Compound & Space group & Case & Theory & Remark & Result \\
\hline
MgZnSn$_{2}$As$_{4}$ & I$\bar{4}$, #82 & - & ML-HSE & - & estimated band gap E$_{g}$ 0.95 eV \\
amorphous In56Zn32As12 oxide & - & - & ML-r²SCAN+rVV10 & a learned potential made the glass & Young's modulus 99 GPa \\
Ta$_{7}$VSi$_{16}$(010) surface & F222, #22 & - & ML-r²SCAN & - & E$_{surf}$ 2.31 J m-2 \\
amorphous Ge9Se64S27 & - & - & ML-r²SCAN+rVV10 & a learned potential made the glass & dens. 3.62 g cm⁻³ \\
Zr3Cu2Au4 & C2/m & - & ML-r²SCAN & - & plasma frequency 3.68 eV \\
Ba$_{5}$S$_{3}$(11$\bar{2}$0) surface & P6$_{3}$/mcm, #193 & - & ML-r²SCAN+rVV10 & - & E$_{surf}$ 0.46 J m-2 \\
In$_{8}$Hf$_{2}$O$_{15}$(201) surface & C2/c, #15 & - & ML-r²SCAN & - & WF 4.34 eV \\
copper indium oxide & P6$_{3}$/mmc, #194 & substitutional Ni on the O site & ML-r²SCAN with HSE06 band edges & further charges may be stable & (0/-1) thermodynamic transition level above the valence band edge 1.33 eV \\
ZrTaNb2V2Ir2 & Pmmm & - & ML-r²SCAN & - & formation energy per atom -0.48 eV per atom \\
interface between Ta(110) and TaN-terminated Ta$_{2}$N($\bar{1}$2$\bar{1}$1) & - & - & ML-r²SCAN+rVV10 & this method failed a lab check & work of interfacial separation per unit area 4.56 J m-2 \\
ordered Mg$_{0.5}$Zn$_{0.5}$O & P3m1, #156 & substitutional Li on the Zn site, at the allowed chemical potentials that minimize its formation energy & ML-r²SCAN with HSE06 band edges & further charges may be stable & energy of defect formation with the Fermi level at the gap centre 0.75 eV \\
IGZO glass (In:Zn:Ga = 63:27:10) & - & - & ML-r²SCAN+rVV10 & a learned potential made the glass & Young's modulus 106 GPa \\